ML-r²SCAN+rVV10 predicts that Ta2H5N3NaO4PS in #2 has a C66 of 23 GPa. ML-r2SCAN gives KAg(NO2)2 in #43 a valence-band Fröhlich constant of 9.